Estimates for ideal, clean interfaces

PtSi(011) (Pnma) deposited on AlTi₄N₃(0001) (P6₃/mmc)
functional: estimated r2SCAN+rVV10
work of separation: 4.14 J/m²

Ta(100) (Im-3m) deposited on Nb₂₁S₈(100) (I4/m)
functional: estimated r2SCAN+rVV10
work of separation: 4.38 J/m²

Pb₂ZrTiO₆(100) (I4mm) [perovskite (110)] deposited on ZnSe(110) (F-43m)
functional: estimated r2SCAN+rVV10
work of separation: 0.81 J/m²

C2/m Ta2Te3(20-1) on Immm Ti3B4(001)
functional: estimated r2SCAN+rVV10
work of separation: 1.41 J/m²

Mg(0001) bonded to GaPO₄(01−12) (berlinite type)
functional: estimated r2SCAN+rVV10
remark: this method failed a lab check: a work of adhesion's change between two substrates
work of separation: 1.52 J/m²

Cu₃TaTe₄(110) (P-43m) deposited on MoSe₂(0001) (P6₃/mmc)
functional: estimated r2SCAN+rVV10
work of separation: 0.3 J/m²

I4/m Ti5Se4(100) on Pn-3m Ag2O(110)
functional: estimated r2SCAN+rVV10
remark: this method failed a lab check: work of separation
work of separation: 1.93 J/m²

P-3m1 Ag2F(01-11) on Fm-3m NaI(110)
functional: estimated r2SCAN+rVV10
remark: this method failed a lab check: work of separation
work of separation: 0.9 J/m²

ZrCl₂(0001) (R3m) deposited on ZnCl₂(110) (Pna2₁)
functional: estimated r2SCAN+rVV10
work of separation: 0.24 J/m²

Fm-3m YH2(110) on P6322 Ni3N(11-21)
functional: estimated r2SCAN+rVV10
work of separation: 2.52 J/m²

Ru(0001) (P6₃/mmc) deposited on Sr₂Ge(100) (Pnma)
functional: estimated r2SCAN+rVV10
remark: this method failed a lab check: work of separation
work of separation: 1.46 J/m²

Sr(001) on CaO(110) (rock salt structure)
functional: estimated r2SCAN+rVV10
remark: this method failed a lab check: a work of adhesion's change between two substrates
work of separation: 1.1 J/m²

V₃Ge(100) (Pm-3n) deposited on HfSe₂(0001) (P-3m1)
functional: estimated r2SCAN+rVV10
remark: this method failed a lab check: work of separation
work of separation: 1.41 J/m²

TiSi₂(010) (Cmcm) deposited on Ni₃Sn₄(100) (C2/m)
functional: estimated r2SCAN+rVV10
work of separation: 3.05 J/m²

YGa₂(0001) (P6/mmm) deposited on CaGa₄O₇(110) (C2/c)
functional: estimated r2SCAN+rVV10
remark: this method failed a lab check: work of separation
work of separation: 2.67 J/m²

PtF₄(110) (Fdd2) deposited on TaVO₅(100) (Pnma)
functional: estimated r2SCAN+rVV10
work of separation: 1.51 J/m²